Estimates, from a fitted model

compound | ML-estimated volume per atom [Å³ per atom]
CaZr(GeO3)3, 13.50
CaGeP, 22.6
Sn7Ba8O21, 14.31
Ca3Sc2SO9, 12.43
Cs2CuI3, 44.4
EuHoCu0.96Zn0.04Se3 [Pnma, no. 62], 24.2
TeCa2O5, 12.80
AgNiSb2 [P-3m1, no. 164], 19.94
Ga18H11Cl, 15.90
GeH4Mo3O10Rb2, 13.51
ZnH14C6N2Cl4O2, 11.36
Al4CaBaO8, 13.30
TaSi2S4, 20.3
Mn2Na2BaO6, 12.71
SnCaBa6B6O18, 14.07
CoYb2SrO5, 12.65
BeIr2S4, 16.31
Sn4Eu2KO10F, 13.93
SrTiO4·2H2O, 10.00
AgNi4Tb, 14.38
Sr2Si0.98Ge0.02O4 [P21/c], 13.94
Yb2P2O7, 12.42
Pd3YbBa, 20.8
CeSi2C2, 13.97